Within ML-r2SCAN on a learned potential's paths, selenium diffusion via vacancies in MgTa8Se8 in No. 62 (path: the easiest) is found to have a migration barrier of 2.1 eV.

K_{i} migration in K2Ho2B2TeO10 in No. 2 (ion charge: 1, path: the easiest) was studied in ML-HSE06 on a learned potential's paths, where its migration barrier equals 0.3 eV.

Eu_{i} migration in EuZnSi in No. 194 (path: the easiest) was studied in ML-r2SCAN on a learned potential's paths, where its migration barrier equals 1.3 eV.

Within ML-r2SCAN on a learned potential's paths, oxygen diffusion via vacancies in Be2TiO4 in No. 95 (ion charge: -2, path: the easiest) is found to have a migration barrier of 1.0 eV.

Strontium diffusion via vacancies in SrNiF4 in No. 36 (ion charge: 2, path: the easiest) was studied in ML-HSE06 on a learned potential's paths, where its migration barrier equals 1.5 eV.

Within ML-r2SCAN on a learned potential's paths, strontium diffusion via vacancies in SrHfGe3O9 in No. 188 (ion charge: 2, path: the easiest) is found to have a migration barrier of 1.8 eV.

Aluminum diffusion via vacancies in aluminium phosphate in No. 74 (ion charge: 3, path: the easiest) was studied in ML-r2SCAN on a learned potential's paths, where its migration barrier equals 1.9 eV.

Within ML-r2SCAN on a learned potential's paths, Si_{i} migration in cobalt disilicide in No. 225 (path: the easiest) is found to have a migration barrier of 1.9 eV.

Within ML-r2SCAN on a learned potential's paths, boron diffusion via vacancies in ScFe4B4C in No. 127 (path: the easiest) is found to have a migration barrier of 1.3 eV.

Yttrium diffusion via vacancies in yttrium dodecaboride in No. 225 (path: the easiest) was studied in ML-r2SCAN on a learned potential's paths, where its migration barrier equals 4.6 eV.

Cesium diffusion via vacancies in CsHgF3 in No. 221 (ion charge: 1, path: the easiest) was studied in ML-HSE06 on a learned potential's paths, where its migration barrier equals 1.2 eV.

Within ML-HSE06 on a learned potential's paths, F_{i} migration in CsScF4 in No. 59 (ion charge: -1, path: the easiest) is found to have a migration barrier of 0.3 eV.

Within ML-r2SCAN on a learned potential's paths, Pd migration by the vacancy mechanism in Pd5Ge3 in C2/c (path: the easiest) is found to have a migration barrier of 0.9 eV.

Within ML-HSE06 on a learned potential's paths, barium diffusion via vacancies in effenbergerite (Han blue) (ion charge: 2, path: the easiest) is found to have a migration barrier of 2.3 eV.

Within ML-r2SCAN on a learned potential's paths, In_{i} migration in InGa3Sb4 in No. 215 (ion charge: 3, path: the easiest) is found to have a migration barrier of 0.7 eV.

Within ML-r2SCAN on a learned potential's paths, scandium diffusion via vacancies in Sc2Sn2O7 in No. 227 (ion charge: 3, path: the easiest) is found to have a migration barrier of 2.3 eV.

O migration by the vacancy mechanism in CO2 in Pca21 (charge: -2, path: the easiest) was studied in ML-r2SCAN on a learned potential's paths, where its migration barrier equals 0.6 eV.

Oxygen diffusion via vacancies in manganese aluminate in No. 74 (ion charge: -2, path: the easiest) was studied in ML-r2SCAN+U on a learned potential's paths, where its migration barrier equals 1.0 eV.

Oxygen diffusion via vacancies in yttrium scandate in No. 15 (ion charge: -2, path: the easiest) was studied in ML-r2SCAN on a learned potential's paths, where its migration barrier equals 0.7 eV.

O_{i} migration in NaGeWO5 in No. 15 (ion charge: -2, path: the easiest) was studied in ML-r2SCAN+U on a learned potential's paths, where its migration barrier equals 0.6 eV.

In migration by the interstitial mechanism in SnMo2InC2 in P63/mmc (path: the easiest) was studied in ML-r2SCAN on a learned potential's paths, where its migration barrier equals 0.3 eV.

Ag migration by the vacancy mechanism in AgSnGe3PH12S5 in P-1 (charge: 1, path: the easiest) was studied in ML-r2SCAN+rVV10 on a learned potential's paths, where its migration barrier equals 0.7 eV.

Iridium diffusion via vacancies in CeCuIr3 in No. 107 (path: the easiest) was studied in ML-r2SCAN on a learned potential's paths, where its migration barrier equals 1.8 eV.

Copper diffusion via vacancies in Al2GaCuGe2N6 in No. 2 (ion charge: 2, path: the easiest) was studied in ML-HSE06 on a learned potential's paths, where its migration barrier equals 1.7 eV.

Within ML-r2SCAN on a learned potential's paths, B migration by the vacancy mechanism in Zn2BPN4 in Pc (charge: 3, path: the easiest) is found to have a migration barrier of 2.7 eV.

Within ML-HSE06 on a learned potential's paths, oxygen diffusion via vacancies in Pu3SnO8 in No. 3 (ion charge: -2, path: the easiest) is found to have a migration barrier of 0.6 eV.

Ga migration by the interstitial mechanism in BaGa2SiS6 in R3m (charge: 1, path: the easiest) was studied in ML-HSE06 on a learned potential's paths, where its migration barrier equals 0.7 eV.

Within ML-r2SCAN+U on a learned potential's paths, oxygen diffusion via vacancies in BaCo2GeO6 in No. 57 (ion charge: -2, path: the easiest) is found to have a migration barrier of 1.0 eV.

Within ML-r2SCAN on a learned potential's paths, Cr migration by the vacancy mechanism in Cr2Al in P-31m (path: the easiest) is found to have a migration barrier of 1.3 eV.

Within ML-HSE06 on a learned potential's paths, Zn migration by the vacancy mechanism in ZnP2 in P21/c (charge: 2, path: the easiest) is found to have a migration barrier of 1.5 eV.

Ba migration by the vacancy mechanism in BaAu2Br4 in Fddd (charge: 2, path: the easiest) was studied in ML-HSE06 on a learned potential's paths, where its migration barrier equals 1.2 eV.

Cadmium diffusion via vacancies in cadmium silicon phosphide chalcopyrite (ion charge: 2, path: the easiest) was studied in ML-HSE06 on a learned potential's paths, where its migration barrier equals 0.7 eV.